Estimates from a network trained on simulations for materials that may not exist

## Sr4La2Al5IrPt2 in #194
ML-r2SCAN results
shear modulus of elasticity: 23.7 GPa

## InAsTe in #62
ML-r2SCAN results
formation enthalpy: -0.27 eV/atom

## Cd4Hg6Ge10Sb5P15 in C2, Ge vacancy
ML-r2SCAN with HSE06 band edges results
remark: further charges may be stable
(+/0) thermodynamic transition level above the valence band edge: 0.21 eV

## Pmc21 AlInN2 (100) [wurtzite (11-20)]/Cmcm YSi (001) interface
ML-r2SCAN+rVV10 results
remark: this method failed a lab check
interfacial work of separation: 2.15 J/m2

## glassy B0.55Si0.34Zr0.11O1.72
ML-r2SCAN+rVV10 results
remark: a learned potential made the glass
Young's modulus of elasticity: 42.2 GPa

## AlSiPS in #156
ML-HSE06 results
predicted bandgap energy: 1.74 eV

## In2MnZn in #11
ML-r2SCAN results
predicted bandgap energy: 0.00 eV

## Cu4In3TaS8 in #166
ML-HSE06 results
predicted bandgap energy: 0.07 eV

## VFe9Sn3 in #40
ML-r2SCAN results
formation enthalpy: 0.06 eV/atom

## MgSn2O5 in #63
ML-r2SCAN results
CBM effective mass: 0.30 m₀

## Y2TeO2 in #139
ML-r2SCAN+D4 results
bulk elastic modulus: 87 GPa

## Hf6CuSc2 in #189
ML-r2SCAN results
formation enthalpy: -0.01 eV/atom